| crystal | symmetry | system | method | CBM depth below vacuum [eV] |
|---|---|---|---|---|
| orthorhombic Nb₄BiKO₄F₁₆ | Pnn2, no. 34 | (110) face, from the bulk band edges | ML-r²SCAN | 4.88 |